Task: estimate the ML-r2SCAN+rVV10 shifted to the HSE06 gap result for N14H19BF2S3 (space group P-1, No. 2).
Answer: optical absorption edge at 10 μm⁻¹ (direct transitions only) 5.3 eV

Task: estimate the ML-r2SCAN+rVV10 shifted to the HSE06 gap result for Te2C6Se4S27 (space group Cc).
Answer: optical absorption edge at 10 μm⁻¹ (direct transitions only) 2.6 eV

Q: What does ML-r2SCAN+rVV10 shifted to the HSE06 gap give for CaAgInSe3 (space group P1, No. 1)?
A: The optical absorption edge at 10 μm⁻¹ (direct transitions only) is 2.9 eV.

Task: estimate the ML-r2SCAN+rVV10 shifted to the HSE06 gap result for Ca2PbSnTeSe3 (space group R3m, No. 160).
Answer: optical absorption edge at 10 μm⁻¹ (direct transitions only) 2.1 eV

Task: estimate the ML-r2SCAN+rVV10 shifted to the HSE06 gap result for BaIn2SnS6 (space group C2/c, No. 15).
Answer: optical absorption edge at 10 μm⁻¹ (direct transitions only) 2.9 eV

Task: estimate the ML-r2SCAN+rVV10 shifted to the HSE06 gap result for Rb2In2Sb2O (space group R3, No. 146).
Answer: optical absorption edge at 10 μm⁻¹ (direct transitions only) 2.1 eV

Q: What does ML-r2SCAN+U shifted to the HSE06 gap give for NiMnV2O8 (space group P21/m, No. 11)?
A: The optical absorption edge at 10 μm⁻¹ (direct transitions only) is 3.3 eV.

Task: estimate the ML-r2SCAN shifted to the HSE06 gap + SOC result for KEuP3O9 (space group P-6c2, No. 188).
Answer: optical absorption edge at 10 μm⁻¹ (direct transitions only) 5.7 eV

Q: What does ML-r2SCAN+rVV10 shifted to the HSE06 gap give for C10H6Cl4CuF2N2 (space group P-1, No. 2)?
A: The optical absorption edge at 10 μm⁻¹ (direct transitions only) is 4.7 eV.

Task: estimate the ML-r2SCAN+U shifted to the HSE06 gap result for Pb2WF8 (space group P-1, No. 2).
Answer: optical absorption edge at 10 μm⁻¹ (direct transitions only) 5.8 eV

Q: What does ML-r2SCAN shifted to the HSE06 gap give for CaCu2Se2 (space group Pnma, No. 62)?
A: The optical absorption edge at 10 μm⁻¹ (direct transitions only) is 2.7 eV.

Task: estimate the ML-r2SCAN+rVV10 shifted to the HSE06 gap result for AgMgCl3 (space group Cmc21, No. 36).
Answer: optical absorption edge at 10 μm⁻¹ (direct transitions only) 6.0 eV

Q: What does ML-r2SCAN shifted to the HSE06 gap give for Na3LaSb2O6 (space group P-3m1, No. 164)?
A: The optical absorption edge at 10 μm⁻¹ (direct transitions only) is 4.4 eV.

Task: estimate the ML-r2SCAN+rVV10 shifted to the HSE06 gap result for Rb3Sc3USe8 (space group R-3m).
Answer: optical absorption edge at 10 μm⁻¹ (direct transitions only) 3.7 eV

Q: What does ML-r2SCAN shifted to the HSE06 gap give for RaRuF6 (space group R-3m, No. 166)?
A: The optical absorption edge at 10 μm⁻¹ (direct transitions only) is 5.8 eV.

Q: What does ML-r2SCAN+U shifted to the HSE06 gap give for Zr11CoO24 (space group P1, No. 1)?
A: The optical absorption edge at 10 μm⁻¹ (direct transitions only) is 3.9 eV.

Task: estimate the ML-r2SCAN+rVV10 shifted to the HSE06 gap result for Mg6Bi3Sb (space group Cmc21).
Answer: optical absorption edge at 10 μm⁻¹ (direct transitions only) 1.8 eV

Task: estimate the ML-r2SCAN+rVV10 shifted to the HSE06 gap result for Ba2CaTe3 (space group P-3m1, No. 164).
Answer: optical absorption edge at 10 μm⁻¹ (direct transitions only) 3.0 eV

Q: What does ML-r2SCAN+rVV10 shifted to the HSE06 gap give for Bi3SiS6 (space group P-1)?
A: The optical absorption edge at 10 μm⁻¹ (direct transitions only) is 2.4 eV.

Q: What does ML-r2SCAN+U shifted to the HSE06 gap give for CuNi3(PO4)4 (space group Pm)?
A: The optical absorption edge at 10 μm⁻¹ (direct transitions only) is 1.4 eV.

Task: estimate the ML-r2SCAN shifted to the HSE06 gap + SOC result for AgRbSr2Bi2 (space group P4mm, No. 99).
Answer: optical absorption edge at 10 μm⁻¹ (direct transitions only) 1.4 eV

Q: What does ML-r2SCAN+rVV10 shifted to the HSE06 gap give for NaHgVO4 (space group P-421m)?
A: The optical absorption edge at 10 μm⁻¹ (direct transitions only) is 4.5 eV.

Task: estimate the ML-r2SCAN+rVV10 shifted to the HSE06 gap result for Tl3Cd2Ga8Ir3O17 (space group R-3, No. 148).
Answer: optical absorption edge at 10 μm⁻¹ (direct transitions only) 3.3 eV

Task: estimate the ML-r2SCAN+rVV10 shifted to the HSE06 gap result for MgGe2P2Cl2 (space group R-3m, No. 166).
Answer: optical absorption edge at 10 μm⁻¹ (direct transitions only) 3.1 eV

Q: What does ML-r2SCAN shifted to the HSE06 gap + SOC give for Cs6SrF8 (space group R-3, No. 148)?
A: The optical absorption edge at 10 μm⁻¹ (direct transitions only) is 8.1 eV.

Task: estimate the ML-r2SCAN+U shifted to the HSE06 gap result for NiCo(SeO3)2 (space group C2, No. 5).
Answer: optical absorption edge at 10 μm⁻¹ (direct transitions only) 4.9 eV

Q: What does ML-r2SCAN+U shifted to the HSE06 gap give for TiCoSiH4CO6 (space group I-42m, No. 121)?
A: The optical absorption edge at 10 μm⁻¹ (direct transitions only) is 4.5 eV.

Task: estimate the ML-r2SCAN+rVV10 shifted to the HSE06 gap result for CsLiTiSe3 (space group P42/nmc, No. 137).
Answer: optical absorption edge at 10 μm⁻¹ (direct transitions only) 2.3 eV

Task: estimate the ML-r2SCAN+rVV10 shifted to the HSE06 gap result for Ca2AcAgTe4 (space group P2/m, No. 10).
Answer: optical absorption edge at 10 μm⁻¹ (direct transitions only) 3.0 eV

Task: estimate the ML-r2SCAN+rVV10 shifted to the HSE06 gap result for SrGa2GeS6 (space group C2/c, No. 15).
Answer: optical absorption edge at 10 μm⁻¹ (direct transitions only) 3.8 eV

Task: estimate the ML-r2SCAN shifted to the HSE06 gap result for CuInI4Se8 (space group C2, No. 5).
Answer: optical absorption edge at 10 μm⁻¹ (direct transitions only) 1.7 eV

Task: estimate the ML-r2SCAN+rVV10 shifted to the HSE06 gap result for AlKAsS3 (space group C2/m, No. 12).
Answer: optical absorption edge at 10 μm⁻¹ (direct transitions only) 3.2 eV